# ML estimates for known or invented materials (not first-principles results)

La2Sc4SbAs2Se3 [C2/m] by ML-r²SCAN+rVV10 -> cohesive energy with spin-orbit coupling 5.27 eV/atom
KPt4Ge2 [P42/mnm] by ML-r²SCAN -> cohesive energy with spin-orbit coupling 4.58 eV/atom
Ca3Ta6TiGa8Ru5 [I4/mmm] by ML-r²SCAN -> cohesive energy with spin-orbit coupling 5.24 eV/atom
Ta2V2Mo3 [C2/m] by ML-r²SCAN -> cohesive energy with spin-orbit coupling 6.00 eV/atom